A fitted model's guesses for real and hypothetical materials (not simulated directly):

Ca5Ge3 on an InAs (100) substrate; ML-r2SCAN with HSE06 band edges (remark: this method failed a lab check); electron barrier -0.6 eV
amorphous Sb32Se68; ML-r2SCAN (remark: a learned potential made the glass); static dielectric constant 25
BeCr2Se4 (Pmc21, orthorhombic); ML-r2SCAN; mean electron mass 1.2 m_e
Zr3Ni/a-SiO2 interface; ML-r2SCAN (remark: a learned potential made the glass; this method failed a lab check); effective work function 3.6 eV
VSi3AsS3 (P-1, triclinic); ML-r2SCAN+rVV10; predicted band gap 0.4 eV
In0.1875Al0.8125P/In0.125Al0.375Ga0.5As0.8125P0.1875 on In0.5625Al0.4375As(001); ML-HSE06 with spin–orbit coupling (remark: this method failed a lab check); hole barrier from the first layer into the second -0.5 eV
film of a-Nb0.9Dy0.1O1.75N0.44 on GaN; ML-r2SCAN with hybrid band edges (remark: a learned potential made the glass; this method failed a lab check; 4f levels left out); electron barrier 0.4 eV
a-Ta0.66Ga0.34O2.16; ML-r2SCAN (remark: a learned potential made the glass); formation energy -2.7 eV/atom